Estimates, from a fitted model

ML-estimated band gap [eV]
CdBeSe2 = 2.92
Al4Cu2Te7 = 2.07
Cd1 Cs1 Fe3 O6 = 2.12
yttrium palladium platinum oxide YPd0.2Pt0.8O3 = 1.47
Eu2Cd7P6 = 1.16
Al2 F9 H8 N2 Na1 = 9.50
Lu0.77O4Pr0.23V = 3.55
Li0.05Ag1.95SrSiS4 = 2.15
silver rubidium yttrium chloride Ag0.65Rb2.35YCl6 = 5.25
thallium tin lead sulfide Tl4Sn2Pb3S7 = 1.39
SrY2S4 = 3.04
InGaCu0.9Na0.1S3.5 = 1.97
Ag6 Br1 O4 P1 S1 = 1.85
aluminum gallium antimonide Al2GaSb3 = 1.35
lithium niobium nitride LiNbN2 = 1.77
Ni1 S4 Sb2 = 0.99
lithium strontium yttrium sulfide Li5Sr2YS6 = 3.65
As2 O12 V3 = 2.44
O1 Pd1 S1 = 1.34
Sn0.95In0.0376Al0.0024Ga0.04Te = 0.31
ruthenium niobium sulfide Ru0.94Nb0.06S1.96 = 1.39
copper indium lanthanum telluride CuInLa3Te7 = 0.99
Mg1 Na2 Si2 Te6 = 1.79
Fe6H3S0.1Te0.9Se2 = 1.00